Surrogate-model predictions

Compound; Space group; System; Method; Remark; Result
4H-SiC; P63mc; one Br atom in place of a host Si atom and an interstitial Be atom side by side; estimated HSE06; shallow levels aren't counted; energy of the 0/-1 transition below the conduction band bottom 0.6 eV
θ-Al2O3; -; single La atom replacing Al adjacent to Cl occupying one O site; estimated HSE06; shallow levels aren't counted; depth of the +2/+1 level below the CBM 6.29 eV